{"formula": "monoclinic GaZn5Ge5N11", "sg": "P2_1", "case": "temperature: 300", "xc": "ML-DFT (r2SCAN)", "mean lattice thermal conductivity with one isotope of each element at 300 K by the Boltzmann equation in r2SCAN [W/(m K)]": 62}
{"formula": "film of hexagonal MoN (10-10) on HfO2 (010) [Pbca], fit 2", "xc": "ML-r²SCAN+rVV10 with HSE06 band edges", "remark": "this method failed a lab check", "electron barrier [eV]": 1.64}
{"formula": "amorphous In-Zn-Mg-O (cation ratio In:Zn:Mg = 82:10:8)", "xc": "ML-r²SCAN+rVV10", "remark": "a learned potential made the glass", "density [g/cm³]": 6.59}
{"formula": "amorphous aluminum yttrium tungsten oxide (Al0.65Y0.19W0.16O1.74)", "xc": "ML-DFT (r2SCAN)", "remark": "a learned potential made the glass", "static dielectric constant": 11.1}
{"formula": "monoclinic magnesium platinum oxide (Mg2PtO4)", "sg": "P2_1/m", "case": "(011) face", "xc": "ML-DFT (r2SCAN)", "ionization potential [eV]": 5.01}
{"formula": "tetragonal tantalum beryllium silicide (TaBeSi2)", "sg": "P4/nmm", "xc": "ML-DFT (r2SCAN)", "resistivity at 300 K [μΩ cm]": 19.4}
{"formula": "amorphous Al53Si38B9 oxynitride with 13% N", "xc": "ML-r²SCAN+rVV10", "remark": "a learned potential made the glass", "density [g/cm³]": 2.74}
{"formula": "hexagonal gallium bismuth tungsten carbide (Ga3BiW8C6)", "sg": "P6_3/mmc", "xc": "ML-DFT (PBEsol)", "shear modulus [GPa]": 110}
{"formula": "amorphous SiO2/HfO2 with an oxide layer of Ga", "xc": "ML-DFT (r2SCAN)", "remark": "a learned potential made the glass; this method failed a lab check; the HfO2 is largely crystalline", "threshold shift [V]": 0.134}
{"formula": "trigonal molybdenum platinum phosphide (Mo3Pt2P2)", "sg": "P-3m1", "case": "(0001) face", "xc": "an ML model of the study of adsorption in HSE06+D4 (starting from r²SCAN's structures)", "adsorption energy of H2O by HSE06+D4 [eV]": -0.46}
{"formula": "antifluorite Li2O (111)/monoclinic V2O5 (001) stack", "xc": "ML-r²SCAN+rVV10 with HSE06 band edges", "valence offset (film less substrate) [eV]": 1.66}
{"formula": "orthorhombic Y4GeO8", "sg": "Pnma", "case": "N_O defect", "xc": "ML-r²SCAN with HSE06 band edges", "remark": "further charges may be stable", "transition level above valence band (0/-1) [eV]": 1.52}
{"formula": "NiCuSi2", "sg": "Amm2", "xc": "ML-DFT (r2SCAN)", "estimated band gap [eV]": 0.00}
{"formula": "monoclinic intermetallic Au5Al2", "sg": "C2/c", "xc": "ML-DFT (r2SCAN)", "plasma frequency [eV]": 5.80}
{"formula": "β-Al0.5In0.5GaO3/β-Ga2O3 on β-Al0.5Ga1.5O3(−201)", "xc": "an ML model of a dielectric-dependent hybrid with spin–orbit coupling", "remark": "this method failed a lab check", "electron barrier from the first layer into the second [eV]": -0.03}
{"formula": "monoclinic Sr2SiSe4", "sg": "P2_1/m", "xc": "ML-hybrid DFT (HSE06)", "electronic permittivity": 5.09}
{"formula": "cubic intermetallic Pt2ZrIn", "sg": "Fm-3m", "xc": "ML-PBEsol with spin–orbit coupling", "resistivity at 300 K [μΩ cm]": 62}
{"formula": "orthorhombic rubidium sodium telluride (RbNaTe)", "sg": "Pccm", "case": "Na_i defect", "xc": "ML-hybrid DFT (HSE06)", "remark": "further charges may be stable", "transition level above valence band (+1/0) [eV]": 2.80}
{"formula": "cubic intermetallic SmCu4Cd (311)", "sg": "F-43m", "xc": "ML-DFT (r2SCAN)", "surface energy [J/m²]": 1.48}
{"formula": "orthorhombic zirconium manganese phosphide (Zr3Mn4P2)", "sg": "Cccm", "xc": "ML-r²SCAN+rVV10, quasi-harmonic to first order", "mean linear thermal expansion at 300 K by r2SCAN [10⁻⁶/K]": 10.4}
{"formula": "amorphous Si62B24In7Ca7 oxide", "xc": "ML-r²SCAN with HSE06's shift", "remark": "a learned potential made the glass; this method failed a lab check", "estimated Tauc gap [eV]": 5.83}
{"formula": "AgCd2GaS4", "sg": "I-42m", "case": "Pd on Cd's site, in the growth that favours it most", "xc": "ML-r²SCAN with HSE06 band edges", "remark": "further charges may be stable", "formation energy with Fermi level in mid gap [eV]": 1.19}
{"formula": "SrSnO3/KTa0.75Nb0.25O3, strained to KNbO3 (001)", "xc": "an ML model of a dielectric-dependent hybrid with spin–orbit coupling", "remark": "this method failed a lab check", "electron barrier from the first layer into the second [eV]": -0.55}
{"formula": "CaCr2P2", "sg": "I4/mmm", "case": "(110) surface", "xc": "ML-RPBE", "adsorption energy of H by RPBE [eV]": -0.15}
{"formula": "rhombohedral rubidium neodymium selenide (RbNdSe2)", "sg": "R-3m", "xc": "ML-DFT (r2SCAN)", "hole mass [m_e]": 0.80}
{"formula": "Ti(CO3)2", "sg": "P21/c", "xc": "ML-r²SCAN+U", "bulk modulus [GPa]": 37.6}
{"formula": "amorphous Si60Al40 oxynitride with 20% N", "xc": "ML-hybrid DFT (HSE06)", "remark": "a learned potential made the glass", "estimated gap with tail states [eV]": 4.76}
{"formula": "tetragonal rubidium lithium cadmium selenide (RbLiCdSe2)", "sg": "I-4m2", "xc": "ML-DFT (r2SCAN)", "hole mass [m_e]": 1.04}
{"formula": "Al0.4375Ga0.5625As/Al0.1875Ga0.8125As on GaAs0.25P0.75(001)", "xc": "ML-HSE06 with spin–orbit coupling", "remark": "this method failed a lab check", "hole barrier from the first layer into the second [eV]": -0.14}
{"formula": "monoclinic MgSiO3", "sg": "C2/c", "case": "Li_Mg defect", "xc": "ML-r²SCAN with HSE06 band edges", "remark": "further charges may be stable", "transition level above valence band (0/-1) [eV]": 1.89}
{"formula": "tetragonal BaTeS3", "sg": "P4_2", "xc": "ML-DFT (r2SCAN)", "mean electron effective mass [electron masses]": 0.82}
{"formula": "a-Al2O3/largely disordered LuW interface", "xc": "ML-DFT (r2SCAN)", "remark": "a learned potential made the glass", "unrelaxed work of separation [J/m²]": 4.36}